| compound | space group | functional | remark | result |
|---|---|---|---|---|
| Ir₃Rh/amorphous Al₂O₃ | - | ML-r2SCAN | a learned potential made the glass; this method failed a lab check | effective work function 4.95 eV |
| YSc₃O(111̄) surface | P2₁/c, no. 14 | ML-r2SCAN | - | work function 3.17 eV |
| CaCd₂O₄ | C2/c, no. 15 | ML-r2SCAN+U | - | hole mass 2.84 m_e |
| KPt4Si4 | I422 | ML-r2SCAN | - | phonon-limited resistivity at 300 K 52 μΩ cm |
| Cu alloyed with Tl (T = 900 K) | - | ML-r2SCAN | - | free energy of segregation to grain boundaries -0.72 eV |
| C2/c Ta2O5(100) on R-3m B(10-11), fit 2 | - | ML-r2SCAN+rVV10 with HSE06 band edges | - | valence offset (film less substrate) -3.92 eV |
| C₁₀H₆CoN₆LiO₈ | P1̄, no. 2 | ML-r2SCAN+rVV10 | without LO-TO splitting | highest zone-center phonon 3332 cm⁻¹ |
| Sc3Zn6Ni11Sb6Mo2 | P-1 | ML-r2SCAN | - | plasma frequency 1.87 eV |
| Ru(0001) on Ca-ended CaTiO3(010) (orthorhombic perovskite structure) | - | ML-r2SCAN+rVV10 | this method failed a lab check | work of separation 1.14 J/m² |
| Li₂PaGe₂C₂ | P4/nbm, no. 125 | ML-r2SCAN | - | formation energy -0.26 eV per atom |
| CaScHf₂ON₃ | P4/nmm, no. 129 | ML-r2SCAN | - | bulk modulus 205 GPa |
| Sc₃SiC₂NHF | R3m, no. 160 | ML-r2SCAN | - | bulk modulus 131 GPa |